ML-r²SCAN predicts that Fe6Si3Ge2Pd9 (P4/mmm) (remark: without LO-TO splitting) has a top zone-centre optical mode of 335 cm^-1.
ML-r²SCAN predicts that tetragonal LiHg<sub>2</sub>GaS<sub>4</sub> (I-4) (remark: without LO-TO splitting) has a top zone-centre optical mode of 387 cm^-1.
ML-r2SCAN+U gives monoclinic Ba<sub>3</sub>Fe<sub>2</sub>Ga<sub>2</sub>Al<sub>2</sub>O<sub>12</sub> (P2<sub>1</sub>) (remark: without LO-TO splitting) a top zone-centre optical mode of 845 cm^-1.
ML-HSE06 gives Bi3In5Te12 (P-1) (remark: without LO-TO splitting) a top zone-centre optical mode of 184 cm^-1.
ML-r²SCAN gives Sr6Gd12Al12O41 (Cm) (remark: without LO-TO splitting) a top zone-centre optical mode of 799 cm^-1.
ML-r²SCAN gives trigonal Er<sub>2</sub>O<sub>2</sub>S (erbium oxysulfide) (P-3m1) (remark: without LO-TO splitting) a top zone-centre optical mode of 478 cm^-1.
ML-r2SCAN+rVV10 gives rhombohedral CaHgSe<sub>2</sub> (R3m) (remark: without LO-TO splitting) a top zone-centre optical mode of 228 cm^-1.
ML-r²SCAN gives monoclinic MgBeSiB<sub>5</sub> (P2<sub>1</sub>/c) (remark: without LO-TO splitting) a top zone-centre optical mode of 1025 cm^-1.